A fitted model's guesses for real and hypothetical materials

crystal & symmetry & theory & result \\
\hline
tetragonal Al14CoMn & P4/mmm & ML-DFT (r2SCAN) & plasma frequency ω_p 4.85 eV \\
monoclinic Mn2Si14Ru13Rh3 & C2/m & ML-DFT (r2SCAN) & plasma frequency ω_p 2.90 eV \\
Cu5Rh2Si & I4/mmm & ML-DFT (r2SCAN) & plasma frequency ω_p 4.86 eV \\
tetragonal CuGa8Nb3Sc2Nd10 & P-4m2 & ML-DFT (r2SCAN) & plasma frequency ω_p 1.79 eV \\
trigonal PtPdCu4ZnAl9 & P312 & ML-DFT (r2SCAN) & plasma frequency ω_p 5.64 eV \\
monoclinic Pd4YLaBa2 & Pm & ML-r2SCAN, from the Fermi surface & average Drude plasma frequency 3.01 eV \\
Mg5AgAu2 & Pbam & ML-DFT (r2SCAN) & plasma frequency ω_p 6.65 eV \\
tetragonal La10Al3Si4Pt3 & P4/mbm & ML-DFT (r2SCAN) & plasma frequency ω_p 1.65 eV \\
NbVPt6 & P4/mmm & ML-DFT (r2SCAN) & plasma frequency ω_p 2.95 eV \\
monoclinic Ti4SbBi & P21/m & ML-DFT (r2SCAN) & plasma frequency ω_p 1.72 eV \\
orthorhombic CoSr2B10 & Pbam & ML-DFT (r2SCAN) & plasma frequency ω_p 1.76 eV \\
CeTiZn12Ag3Sn3 & Cmmm & ML-DFT (r2SCAN) & plasma frequency ω_p 3.30 eV \\